Surrogate-model predictions

- LiMnO2 (space group I41/a): ML-DFT-r2SCAN (remark: without LO-TO splitting) top optical phonon 620 cm-1